Machine-learning estimates, not calculations

HfO2 (Pca21), Ti migration by the interstitial mechanism, polar orthorhombic, charge 0 by ML-predicted r2SCAN => migration enthalpy 2.28 eV